Estimates, from a fitted model

For each compound: ML-estimated formation enthalpy [eV/atom]; ML-estimated thermal conductivity λ [W/(m K)]; ML-estimated mean atomic volume [Å³ per atom]
Ce3ZrMnN3F9 is -3.3 2.18 14.1
NbBi is -0.08 4.82 23
Ga<sub>4</sub>SiO<sub>4</sub> is -1.9 4.17 15.0
P<sub>2</sub>O is -0.9 13.3 19.5
Rb<sub>3</sub>Tc<sub>4</sub>Au<sub>3</sub>O<sub>10</sub>F<sub>20</sub> is -1.7 0.93 15.9
LaAl<sub>0.62</sub>Ni<sub>4.38</sub> is -0.36 21.7 14.7
Al<sub>3</sub>Si is -0.02 96 16.9
NiAg3 is 0.13 153 15.5